La0.5Y0.5Al0.5In0.5O3/YGaO3 on PbZr0.25Ti0.75O3(001)
functional: an ML model of a dielectric-dependent hybrid + spin-orbit coupling
remark: this method failed a lab check
valence-band edge of the first layer above that of the second layer: -0.09 eV

GaIn$_{3}$Sr [I4mm, no. 107], (116) surface
functional: ML-r²SCAN
surface formation energy: 0.56 J/m^2

GdSc3O6 [R-3]
functional: ML-r²SCAN
predicted bandgap: 4.53 eV

BaCo2Sb2O7 [R32]
functional: ML-r²SCAN
electronic contribution to the dielectric constant from r2SCAN: 3.88

brownmillerite Ba$_{2}$In$_{2}$O$_{5}$(100) on tetragonal Ba$_{2}$SnO$_{4}$(001)
functional: ML-r²SCAN+rVV10 with HSE06 band edges
valence-band edge of the film above that of the substrate: 1.74 eV

Zr9W4Si [P63/mmc], (10-10) surface
functional: an ML model of the study of adsorption in HSE06 (starting from r²SCAN+rVV10's structures)
oxygen adsorption energy calculated with the HSE06 hybrid functional: -3.37 eV

Au$_{4}$LaScSn$_{5}$Sr$_{2}$ [P6$_{3}$/mmc, no. 194]
functional: ML-r²SCAN
α$_{V}$/3 at 300 K: 14.7 ppm/K

Bi$_{2}$Ca$_{6}$Pt [P$\bar{6}$2m, no. 189], neutral vacancy on the Bi sublattice, bismuth-rich environment
functional: ML-r²SCAN
E$_{form}$: 3.35 eV